Estimated by a model fitted to DFT

Formula & Space group & System & Method & Result \\
\hline
tetragonal SrTiO3 & I4/mcm, No. 140 & complex formed by an Y atom occupying a Sr lattice site and an O monovacancy & estimated hybrid DFT (HSE06) & pair binding energy for (Y_Sr-V_O)^+3 from Y_Sr^+1 + V_O^+2 (positive = bound) -0.17 eV \\
aluminum oxide Al2O3 & C2/m, No. 12 & N_i migration, θ-phase, q = +3 & ML-estimated DFT (r2SCAN) & migration barrier 1.27 eV \\
diamond cubic Si & Fd-3m, No. 227 & complex formed by substitutional Zn and interstitial Fe & ML-predicted hybrid DFT (HSE06) & pair binding energy for (Zn_Si-Fe_i)^+1 from Zn_Si^0 + Fe_i^+1 (positive = bound) 1.14 eV \\
wurtzite GaN & P6_3mc, No. 186 & complex formed by interstitial Co and interstitial Na & ML-predicted hybrid DFT (HSE06) & pair binding energy for neutral defects (positive = bound) -0.16 eV \\